Neural-network predictions for known or invented materials (not simulated directly)

- ScNaSeS (Cmm2), calculated at 300 K: ML-r²SCAN isotopically pure lattice thermal conductivity 4 W/(m K)